Surrogate-model predictions

## zircon (ZrSiO₄), Hf_Si-Y_Si
surrogate hybrid DFT (HSE06) results
association energy (> 0 is attractive) for neutral pair from neutral constituents: 0.14 eV

## CuAu-I ordered InGaAs2 in P-4m2, Mn on Ga's site next to N on As's site, an ordered alloy
ML-predicted hybrid DFT (HSE06) results
association energy (> 0 is attractive) for Mn_Ga′ + N_As× ⇌ (Mn_Ga–N_As)′: 0.33 eV